Estimates for ideal, clean interfaces

P21/m HfSe3(101) on I-42d ZnSnP2(100)
functional: estimated r2SCAN+rVV10
W$_{sep}$: 0.7 J/m^2